Estimates for ideal, clean interfaces

Formula & Theory & Remark & Work of separation [J/m²] \\
\hline
Fm-3m Cu(111) on Fd-3m Ti2C(110) & estimated r2SCAN+rVV10 & - & 3.53 \\
I4/mmm TiGa3(001) on Fd-3m Fe3O4(100) & estimated r2SCAN+rVV10 & - & 2.29 \\
LaRh(010) (Cmcm) with a ScSi(010) (Cmcm) overlayer & estimated r2SCAN+rVV10 & - & 1.58 \\
V3Sn(100) (Pm-3n) with a LaCd(100) (Pm-3m) overlayer & estimated r2SCAN+rVV10 & - & 2.59 \\
YOF(0001) (R-3m) with a Nb3Au(111) (Pm-3n) overlayer & estimated r2SCAN+rVV10 & this method failed a lab check: work of separation & 1.03 \\
Fm-3m Ir(110) on R-3m KHoS2(0001) & estimated r2SCAN+rVV10 & this method failed a lab check: work of separation & 0.67 \\
P21/m NbSe3(001) on Cmcm Sr2Ta2O7(010) & estimated r2SCAN+rVV10 & this method failed a lab check: work of separation & 0.31 \\
Pm-3m VTc(111) on Pm-3m TiRu(100) & estimated r2SCAN+rVV10 & - & 4.86 \\